# Output of a DFT surrogate for known or invented materials

ML-r2SCAN with HSE06 band edges run on TlTaS₃ (Pnma), Ta-site W, in the growth limit that most favours this defect (remark: further charges may be stable) finished: formation energy ΔEf with the Fermi level at the center of the bandgap = 0.81 eV
ML-r2SCAN+rVV10 with HSE06 band edges run on copper(I) tetrathiomolybdate (Cu₂MoS₄) (P4̄2m), S-site O, in the growth limit that most favours this defect (remark: further charges may be stable) finished: formation energy ΔEf with the Fermi level at the center of the bandgap = 0.88 eV
an ML model of the study of a defect (r2SCAN+rVV10, against HSE06's band edges) run on AcH₂I (P3̄m1), I-site Se (remark: further charges may be stable) finished: defect formation energy for a midgap Fermi level, minimized over the allowed atomic chemical potentials = 2.68 eV
ML-r2SCAN with HSE06 band edges run on Lu2ZrO5 (Cmcm), C on O's site, in the growth that favours it most (remark: further charges may be stable) finished: formation energy ΔEf with the Fermi level at the center of the bandgap = 3.76 eV
ML-r2SCAN with HSE06 band edges run on zinc monosulfide (ZnS) (P3m1), S-site P, in the growth limit that most favours this defect (remark: further charges may be stable) finished: formation energy ΔEf with the Fermi level at the center of the bandgap = 0.55 eV
ML-r2SCAN with HSE06 band edges run on SrZnPF (P4/nmm), Fe on Zn's site, in the growth that favours it most (remark: further charges may be stable) finished: formation energy ΔEf with the Fermi level at the center of the bandgap = 0.39 eV
ML-r2SCAN+rVV10 with HSE06 band edges run on Ca₂BiF (P2₁/c), Ca monovacancy, in the growth limit that most favours this defect (remark: further charges may be stable) finished: formation energy ΔEf with the Fermi level at the center of the bandgap = 0.96 eV
ML-r2SCAN with HSE06 band edges run on SrCuSbOSe₂ (P2₁/m), Se-site N, in the growth limit that most favours this defect (remark: further charges may be stable) finished: formation energy ΔEf with the Fermi level at the center of the bandgap = 2.44 eV